B10Pb5Se8S12 in P3 by ML-r2SCAN+SOC → linear spin-splitting coefficient for holes 0.1691 eV Å
CdHAsO3 in R-3, No. 148 by ML-r2SCAN+SOC → linear spin-splitting coefficient for holes 0.0000 eV Å
CaAcHfSbO9 in P312, No. 149 by ML-r2SCAN+SOC → linear spin-splitting coefficient for holes 0.1359 eV Å
UHfNb2O10 in P21/m by ML-r2SCAN+SOC → linear spin-splitting coefficient for holes 0.0000 eV Å